Note: every value here is a machine-learned estimate of the named method's result; none was calculated or measured. Some random noise has been added.

[ML-estimated r2SCAN] The segregation energy (minimum dopant energy over interface sites minus its energy within the semiconductor) for the Ta2Ni/Si(001) heterointerface hosting a substitutional As atom (remark: an idealized interface) is -0.5 eV.
Note that the ML-estimated HSE06 binding energy (energy released when two neutral defects form a neutral pair) for Cd at a site normally held by Cu immediately neighbouring Al occupying one Cu site in cuprite Cu2O is 1.40 eV.
For a system consisting of Si containing one W atom in an interstitial position attached to the Sn3V complex, the ML-estimated HSE06 sequential binding energy (energy with which the preformed neutral cluster holds one further neutral interstitial) is 1.9 eV.
The ML-estimated r2SCAN data give the work of separation after relaxation for NiAl(110) deposited over O impurities at 1.4e15 cm⁻² on B-ended aluminium diboride-type YB2(0001) (remark: not checked against measurements) as 0.43 J/m2.
If ML-estimated r2SCAN is used for Os(0001) on wurtzite-type BeO(11-20) with 6.2e14 P atoms per square centimetre trapped beneath the film (remark: not checked against measurements), the resulting interfacial work of separation is about 0.1 J/m².
Estimated neutral binding energy (referenced to the two isolated neutral defects, positive if pairing is favoured) for the Ru_i defect and the Al interstitial on neighbouring sites in InGaAs2 (ML-estimated HSE06): 1.32 eV.
Here the neutral complex binding energy for SiGe (F-43m) with Be occupying one Ge site sitting right next to one W atom in place of a host Ge atom is given by ML-estimated HSE06 as 0.23 eV.
Within the ML-estimated HSE06 approximation, the pair dissociation energy (energy needed to split the neutral pair into isolated neutral defects) for Nb substituting for Ge next to an extra Zn atom between lattice sites in Ge (Fd-3m) takes the value about 1.2 eV.
For the binding energy (energy released when two neutral defects form a neutral pair) for substitutional Cd on the Si site with Pt at a site normally held by Si as its nearest neighbour in SiGe, the ML-estimated HSE06 value is about 0.34 eV.
The impurity-modified work of separation obtained with ML-estimated r2SCAN+rVV10 for the interface between AgMg(110) and MoB(112) (α-MoB structure) containing 5.8e14 B atoms per square centimetre (remark: this method has passed no lab check, and failed one on pairs that react) is 2.5 J/m².
Estimated relaxed interfacial work of separation for Re(0001) on rutile-type TiO2(101) with Mn at 0.40 monolayer coverage trapped beneath the film (remark: not checked against measurements) (ML-estimated r2SCAN): about 1.8 J/m2.
Q: What is the ML-estimated HSE06 association energy (energy released on pairing, with all species neutral) for the O interstitial in the first coordination shell of Cu at a site normally held by Ti in TiO2 (I41/amd)? A: 0.2 eV.
Property: bulk-to-interface segregation energy; system: interstitial Ti at the plane of contact between RhSi and Ge(001) (remark: an idealized interface); ML-estimated r2SCAN value: about -2.7 eV.
With the ML-estimated HSE06 functional, the pair binding energy (neutral charge states, negative if unbound) for the Hf_Si substitutional defect directly beside Ni substituting for Si in SiGe, ordered as zinc blende (the real alloy is random) works out to 1.02 eV.
